Values estimated by a neural network for real and hypothetical materials.

We ran ML-r2SCAN on Rb3O (space group R-3c) and found that its vibrational free energy (50 K) is 16.3 meV/atom.
When AgHg2GaS4 (space group I-42m, No. 121) is calculated with ML-r2SCAN, the vibrational free energy (50 K) is 29.1 meV/atom.
We ran ML-r2SCAN+U on Mn2Sc2O7 (space group Fd-3m, No. 227) and found that its vibrational free energy (50 K) is 75.0 meV/atom.
We ran ML-r2SCAN+rVV10 on K2SnAs2Se6 (space group P-3, No. 147) and found that its vibrational free energy (50 K) is 23.2 meV/atom.
We ran ML-r2SCAN on Tm2Zr2O7 (space group P4/mcc, No. 124) and found that its vibrational free energy (50 K) is 60.6 meV/atom.
When Rb4Np2Zn3In2S12 (space group C2, No. 5) is calculated with ML-r2SCAN+rVV10, the vibrational free energy (50 K) is 30.5 meV/atom.
We ran ML-r2SCAN on Ba2La2O5 (space group Cmce, No. 64) and found that its vibrational free energy (50 K) is 39.2 meV/atom.
We ran ML-r2SCAN on Cd3ZnON2 (space group P4/mmm, No. 123) and found that its vibrational free energy (50 K) is 45.0 meV/atom.
We ran ML-r2SCAN+U on CoSeS3 (space group Pnma, No. 62) and found that its vibrational free energy (50 K) is 41.2 meV/atom.
When Ba4PtO6 (space group R-3c, No. 167) is calculated with ML-r2SCAN, the vibrational free energy (50 K) is 44.9 meV/atom.
We ran ML-r2SCAN on BaH2TeO2F4 (space group Pmn2_1, No. 31) and found that its vibrational free energy (50 K) is 99.5 meV/atom.
We ran ML-r2SCAN on RhGa2 (space group P-1, No. 2) and found that its vibrational free energy (50 K) is 29.2 meV/atom.
When GeI2O6 (space group Cc, No. 9) is calculated with ML-r2SCAN, the vibrational free energy (50 K) is 66.7 meV/atom.
We ran ML-r2SCAN+U on BaMoMnO6 (space group P312, No. 149) and found that its vibrational free energy (50 K) is 68.1 meV/atom.
When C2Fe3Ge (space group C2/m, No. 12) is calculated with ML-r2SCAN, the vibrational free energy (50 K) is 62.7 meV/atom.
We ran ML-r2SCAN on Ni3Y (space group P63/mmc) and found that its vibrational free energy (50 K) is 31.5 meV/atom.